Rough figures, taken from calculations and perturbed at random

{"formula": "HfO2", "sg": "P21/c", "case": "Be interstitial [+2], monoclinic", "xc": "approximate r2SCAN", "hopping barrier for long-range diffusion (along [0 0 1]) [eV]": 0.94}